Surrogate-model predictions for possibly hypothetical materials (not first-principles results).

* BiCd2KO5 (space group Immm, no. 71): ML-r²SCAN mean electron effective mass 0.30 m_e
* VP2Zn (space group P4/mmm, no. 123): ML-r²SCAN plasma frequency 4.00 eV
* V2SrO4 (space group C2221, no. 20): ML-r2SCAN+U and HSE06 static dielectric constant 15.5
* Be5Cu2SiO8 (space group P2/m, no. 10), at a temperature of 300 K: ML-r2SCAN+U isotopically pure lattice thermal conductivity 38 W/(m K)